These calculated values have been blurred a little, so none is exact

diamond cubic Si (space group Fd-3m), Al_Si-Al_Si complex; approximate HSE06; transition level below conduction band (0/-1): 0.71 eV
Y2O3 (space group Ia-3), migration of interstitial fluorine, bixbyite, charge -1; approximate r2SCAN; long-range migration barrier (in all three dimensions): 1.76 eV
monoclinic ZrO2, 1NN complex of C occupying one O site with Ta on the Zr sublattice; approximate HSE06 (remark: the host may rearrange around C_O–Ta_Zr(+7); C_O–Ta_Zr(+7) may not be converged); transition level above valence band (+7/+5): 1.73 eV
cubic BN, first-neighbour pair formed by Mg on the B sublattice and a single Mg atom replacing B; approximate HSE06; transition level above valence band (0/-1): 0.2 eV